Approximate values from a learned model for real and hypothetical materials (not calculations).

ML-r²SCAN gives largely disordered Hf3Zn/a-HfO2 (remark: a learned potential made the glass) a unrelaxed work of separation of 3.92 J/m².